Estimates for ideal, clean interfaces

[surrogate r²SCAN+rVV10] Pnma Ni2Si(101) on P4/nmm HfSiS(001): interfacial work of separation = 1.26 J/m^2
[surrogate r²SCAN+rVV10] Pd3S (111)/Lu (10-10) interface: interfacial work of separation = 4.57 J/m^2
[surrogate r²SCAN+rVV10] Pm-3m HfRu(111) on I4/mmm In(101): interfacial work of separation = 3.42 J/m^2
[surrogate r²SCAN+rVV10] Co2MnSn (111)/SrO2 (001) interface (remark: this method failed a lab check: work of separation): interfacial work of separation = 3.2 J/m^2
[surrogate r²SCAN+rVV10] Mo (110)–Na2O (110) interface (remark: this method failed a lab check: a work of adhesion's change between two substrates): interfacial work of separation = 1.51 J/m^2
[surrogate r²SCAN+rVV10] Ir (110)/TiAl3 (101) interface: interfacial work of separation = 5.29 J/m^2
[surrogate r²SCAN+rVV10] TbZn (110)/TiAlN2 (001) [rock salt (100)] interface: interfacial work of separation = 2.27 J/m^2
[surrogate r²SCAN+rVV10] P-3m1 BaMg2Bi2(0001) on I-42d CdSnP2(110): interfacial work of separation = 0.85 J/m^2
[surrogate r²SCAN+rVV10] Cu2CdGeTe4 (001)/BaO (100) interface: interfacial work of separation = 0.45 J/m^2
[surrogate r²SCAN+rVV10] P6/mmm YbSi2(11-20) on Pm-3m HoRh(111): interfacial work of separation = 3.2 J/m^2
[surrogate r²SCAN+rVV10] Ho (10-11)/MoSi2 (101) interface: interfacial work of separation = 3.56 J/m^2
[surrogate r²SCAN+rVV10] NiAl (110)–La2SiO5 (−101) interface (remark: this method failed a lab check: a work of adhesion's change between two substrates): interfacial work of separation = 1.25 J/m^2